Estimates for ideal, clean interfaces

estimated r2SCAN+rVV10 run on LaZn (100) (Pm-3m) on Au (111) (Fm-3m) finished: interfacial work of separation = 2.9 J m⁻²
estimated r2SCAN+rVV10 run on Pm-3m Ca3BiN(110) on P-4m2 AlGaAs2(112) [zincblende (110)] finished: interfacial work of separation = 0.8 J m⁻²
estimated r2SCAN+rVV10 run on BaF2 (111) (Fm-3m) on ZnS (0001)B (P63mc) finished: interfacial work of separation = 0.4 J m⁻²
estimated r2SCAN+rVV10 run on Rh (100) (Fm-3m) on InN (11-20) (P63mc) (remark: this method failed a lab check: work of separation) finished: interfacial work of separation = 2.8 J m⁻²